A fitted model's guesses for possibly hypothetical materials (not simulated directly):

We ran ML-r2SCAN+rVV10 on glassy titanium silicon oxynitride (Si/(Ti+Si) = 0.48, N/(N+O) = 0.16) (remark: a learned potential made the glass) and found that its Young's modulus of elasticity is 105 GPa. When monolayer α-In$_2$Se$_3$ (tetrahedral In down) in contact with Zn(0001) is calculated with ML-r2SCAN+rVV10, the ideal work of separation (unrelaxed) is 0.3 J m⁻².